A fitted model's guesses for materials that may not exist (not calculations).

Within ML-HSE06 hybrid DFT, a (001)-oriented SrZnSbH surface (space group P4/nmm, tetragonal) (from the bulk band edges) is found to have an ionization potential (IP) of 3.8 eV.